crystal	space group	theory	electron effective mass mn* (density of states) [m0]
Pu4ZnFeHgF16	P42nm	ML-r2SCAN+U	10.8
SrGd2F8	C2/m	ML-r²SCAN	33
YLu16SeO25	P-1	ML-r²SCAN	5.9
Zr18GaN27	I4_1/a	ML-r²SCAN	1.38
Na4Fe5O10	P-1	ML-r2SCAN+U	8.1
CsK2InCl6	C2/c	ML-r2SCAN+rVV10	0.71
CdIr2F11	C2/c	ML-r²SCAN	16.0
BaCuCo2F8	Cmmm	ML-r2SCAN+U	18.8
C10H16N6O4S	P-1	ML-r2SCAN+rVV10	7.9
La3ScV3AsS16	C2/m	ML-r2SCAN+rVV10	5.2
Hf3Sn(BO3)4	R32	ML-r²SCAN	5.3
LiTi3Mo2Br8Cl10	C2/c	ML-r2SCAN+U+rVV10	8.8
Ba2CrVO6	C2/m	ML-r2SCAN+U	3.9
Ca2LaZn2InTe6	P2_1/m	ML-r2SCAN+rVV10	0.78
Ge17H16Ga4S	P-3m1	ML-r2SCAN+rVV10	0.57
ZnAl2Si6O16	P1	ML-r²SCAN	0.56
TlCr2O8(NO2)	C2/m	ML-r2SCAN+U+rVV10	6.7
C14I14MnN10	P2_1/c	ML-r2SCAN+rVV10	4.0
LaOI	P4/nmm	ML-r2SCAN+rVV10	1.96
Rb3AgSe13	P2/c	ML-r2SCAN+rVV10	1.60
ZnIn2CrF6	I4/mmm	ML-r2SCAN+U	0.57
MgAu2F8	I-4	ML-r²SCAN	7.5
SrGaVO5	C2/c	ML-r2SCAN+U	3.2
Na2CdW2O8	P-1	ML-r²SCAN	5.4